A fitted model's guesses for real and hypothetical materials

Calculations on the hexagonal ZnO(10-10)/trigonal GeO2(10-11) interface with ML-r2SCAN+rVV10 (remark: this method failed a lab check) yield an interface separation energy of 1.82 J/m^2.

With ML-r2SCAN+rVV10, we obtain for P21/m HfSe3(101) on P-43m Cu3NbS4(110) (remark: this method failed a lab check) an interface separation energy of 0.52 J/m^2.

Calculations on the rhombohedral NaYS2(10-11)/perovskite YScO3(100) interface with ML-r2SCAN+rVV10 (remark: this method failed a lab check) yield an interface separation energy of 1.04 J/m^2.

Calculations on the cubic CdS(110)/hexagonal Ti(0001) interface, lattice match 2 with ML-r2SCAN+rVV10 (remark: this method failed a lab check) yield an interface separation energy of 2.89 J/m^2.

With ML-r2SCAN+rVV10, we obtain for the hexagonal V2AlC(0001)/rhombohedral Ni3S2(10-11) interface (remark: this method failed a lab check) an interface separation energy of 3.75 J/m^2.

Calculations on the tetragonal BaCu2O2(101)/cubic LiBr(100) interface with ML-r2SCAN+rVV10 (remark: this method failed a lab check) yield an interface separation energy of 0.66 J/m^2.

Calculations on the fcc Ni(110)/fergusonite GdNbO4(110) interface with ML-r2SCAN+rVV10 (remark: this method failed a lab check) yield an interface separation energy of 1.72 J/m^2.

Calculations on the cubic Fe(100)/cubic PoO2(110) interface with ML-r2SCAN+rVV10 (remark: this method failed a lab check) yield an interface separation energy of 2.33 J/m^2.

With ML-r2SCAN+rVV10, we obtain for the fcc Al(111)/B2 ErMg(100) interface (remark: this method failed a lab check) an interface separation energy of 2.40 J/m^2.

Calculations on the cubic Cs2TeBr6(111)/hexagonal MoTe2(0001) interface with ML-r2SCAN+rVV10 (remark: this method failed a lab check) yield an interface separation energy of 0.24 J/m^2.

Calculations on the rhombohedral Sb(01-15)/rhombohedral CuAlO2(01-12) interface with ML-r2SCAN+rVV10 (remark: this method failed a lab check) yield an interface separation energy of 0.47 J/m^2.

With ML-r2SCAN+rVV10, we obtain for the orthorhombic PtGe2(110)/cubic TaN(100) interface (remark: this method failed a lab check) an interface separation energy of 1.64 J/m^2.

With ML-r2SCAN+rVV10, we obtain for the zinc-blende AlSb(110)/α-SrBr2(100) interface (remark: this method failed a lab check) an interface separation energy of 0.45 J/m^2.

Calculations on the orthorhombic BiVO4(010)/β-TeO3(11-20) interface with ML-r2SCAN+rVV10 (remark: this method failed a lab check) yield an interface separation energy of 1.77 J/m^2.

With ML-r2SCAN+rVV10, we obtain for the L12 VRh3(110)/orthorhombic SiS2(110) interface (remark: this method failed a lab check) an interface separation energy of 1.77 J/m^2.

With ML-r2SCAN+rVV10, we obtain for the WC-type MoP(0001)/cubic BAs(110) interface (remark: this method failed a lab check) an interface separation energy of 3.43 J/m^2.